Estimates, from a fitted model

ML-estimated fundamental gap [electron-volts]
lithium calcium tin oxide (Li<sub>2</sub>CaSnO<sub>4</sub>) [I-42m] = 4.80
zinc cadmium selenide (Zn<sub>0.9</sub>Cd<sub>0.1</sub>Se) = 2.52
DySeO4F [Pnma] = 5.30
rubidium potassium lead iodide (Rb<sub>0.1</sub>K<sub>0.9</sub>PbI<sub>3</sub>) = 2.10
MgCu<sub>2</sub>GeSe<sub>4</sub> = 1.61
KNb<sub>2</sub>PS<sub>10</sub> = 1.84
Rb2BCr2O8·2H2O = 2.69
ZnHgZr<sub>4</sub>S<sub>4</sub>N<sub>4</sub> = 1.76
Br2O5 = 3.85
Bi<sub>5</sub>I<sub>0.3</sub>Br<sub>0.7</sub>O<sub>7</sub> = 2.82
Ga<sub>0.9</sub>Al<sub>0.1</sub>P<sub>0.41</sub>Sb<sub>0.59</sub> = 1.20
potassium thallium tin selenide (KTlSnSe<sub>3</sub>) = 1.58
Rb0.96Li0.04InO2 = 3.58
GaAs<sub>0.32</sub>Sb<sub>0.68</sub> = 0.69
MgSiSb<sub>2</sub> = 1.36
SbAlTe<sub>2</sub> = 0.80
indium tin bismuth telluride (In<sub>0.87</sub>Sn<sub>0.13</sub>Bi<sub>2</sub>Te<sub>4</sub>) = 0.32
ZnAg2SiSe4 = 2.36
NbLuTlClO<sub>7</sub> = 3.45
Rb0.5CoS1.8Se0.2 = 0.86
PtSeO = 1.02
gadolinium aluminum sulfide (GdAlS<sub>3</sub>) = 3.01
Co1.6Ca0.4O3 = 1.22
Cs1.95K0.05HgBr4 = 3.45